Estimates, from a fitted model

For each compound: ML-estimated volume per atom [Å³]; ML-estimated incompressibility [GPa]; ML-estimated heat of formation [eV/atom]; ML-estimated Debye temperature θ_D [kelvins]; ML-estimated thermal conductivity [W/(m K)]
RuSm2KO6 14.04, 111, -2.63, 367, 2.1
Cu2ScBr8 28.6, 11.7, -1.01, 134, 0.9
W6NaCl13 24.7, 21.8, -1.03, 151, 1.2
AlNbPrI3O16 15.14, 51, -1.47, 336, 1.5
O0.25Sb0.75 23.7, 48.4, -0.51, 214, 1.7
NiTaK4C8N8Cl3 19.86, 18.6, -0.45, 228, 1.7
Li3Ca0.53Sr0.47MnN3 11.34, 78, -0.75, 540, 3.5
Ni2Sn2PAs3 18.65, 85, -0.25, 273, 14
Mo2As4O13 13.86, 34.1, -1.59, 317, 2.6
NiHo2SrO5 12.93, 143, -3.12, 382, 2.5
Co0.1Ni2.9Sn2S2 16.23, 88, -0.42, 284, 16
Co9Ba5 23.3, 38.3, 0.13, 148, 7.4
SiFeGa3BO9 (Pnma) 11.07, 154, -2.39, 545, 3.3
K3GdGe2O7 16.66, 62, -2.42, 336, 1.8
Ni3GeF6C2S4Cs 18.38, 24.4, -1.36, 239, 1.7
Ag4CrI6 31.5, 22.9, -0.37, 118, 0.33
MoRbPBrO5 18.05, 23.7, -2.17, 253, 2.3
Sr2Ta15O32 12.30, 169, -2.95, 418, 2.7
H6AuCN3Cl4 14.40, 12.1, -0.25, 186, 1.1
Ni3Ca4H14 9.33, 59, -0.45, 542, 37
Sm7P12Rh17 15.61, 163, -1.13, 353, 14
SmIrSi2.7B0.3 16.66, 149, -0.82, 374, 12
Li2AsAl2O3F7 10.54, 65, -3.09, 543, 3.0
H1.92Na0.08O 7.94, 19.4, -1.09, 405, 1.8